Estimated by a model fitted to DFT

formula & functional & remark & separation work [J/m^2] \\
\hline
C2/m Ni3Sn4(100) on R-3m RbHoSe2(10-11) & ML-predicted r2SCAN+rVV10 & this method failed a lab check: work of separation & 0.95 \\
HfC(100) grown on KHgF₃(100) & ML-predicted r2SCAN+rVV10 & this method failed a lab check: work of separation & 2.43 \\
Mo₃Te₄(101̄1) grown on NdZn(100) & ML-predicted r2SCAN+rVV10 & - & 2.02 \\
P4/nmm LaCuOSe(100) on Pnnm CaBr2(010) & ML-predicted r2SCAN+rVV10 & - & 0.41 \\
Si₃Ge(112) [diamond structure (110)] grown on Ho₂O₂Se(011̄1) & ML-predicted r2SCAN+rVV10 & - & 1.29 \\
In(001) grown on DyH₂(110) & ML-predicted r2SCAN+rVV10 & - & 1.26 \\
FeNi(101) grown on MnAs(101̄1) & ML-predicted r2SCAN+rVV10 & - & 2.74 \\
Hf₂S(0001) grown on Co₂B(101) & ML-predicted r2SCAN+rVV10 & - & 4.95 \\
YB₁₂(110) grown on CaF₂(110) & ML-predicted r2SCAN+rVV10 & this method failed a lab check: work of separation & 1.23 \\
Lu₂WO₆(101) grown on MgSiN₂(010) & ML-predicted r2SCAN+rVV10 & - & 2.07 \\
Ba₂BiSbO₆(112̄0) grown on tetragonal GeO₂(100) & ML-predicted r2SCAN+rVV10 & - & 1.1 \\
VIr₃(111) grown on Sb₂TeSe₂(0001) & ML-predicted r2SCAN+rVV10 & this method failed a lab check: work of separation & 1.5 \\
I41/amd YSi2(001) on Pnma YCrO3(001) & ML-predicted r2SCAN+rVV10 & this method failed a lab check: work of separation & 1.37 \\
CoF₂(101) grown on CdAs₂(110) & ML-predicted r2SCAN+rVV10 & - & 0.69 \\
Fd-3m LiGa(110) on Fm-3m LaMg3(110) & ML-predicted r2SCAN+rVV10 & - & 1.59 \\
CuGaS₂(110) grown on Sr₃BiN(110) & ML-predicted r2SCAN+rVV10 & - & 1.27 \\
P63/mmc Nd(0001) on Pmmn Ag3Sn(001) & ML-predicted r2SCAN+rVV10 & - & 2.18 \\
SiC₂N₄(100) grown on NaI(100) & ML-predicted r2SCAN+rVV10 & - & 0.35 \\
HoN(100) grown on MgIn₂S₄(100) & ML-predicted r2SCAN+rVV10 & - & 0.7 \\
La₂TiO₅(001) grown on RbSmO₂(101̄4) & ML-predicted r2SCAN+rVV10 & - & 1.26 \\
LuPd(100) grown on V₂AlC(0001) & ML-predicted r2SCAN+rVV10 & - & 3.69 \\
Pm-3m HoTl(110) on Fd-3m SrPd2(100) & ML-predicted r2SCAN+rVV10 & - & 2.49 \\
PrPt₂(111) grown on Ir(100) & ML-predicted r2SCAN+rVV10 & - & 4.62 \\
Mo(100) grown on ZrS(001) & ML-predicted r2SCAN+rVV10 & - & 2.57 \\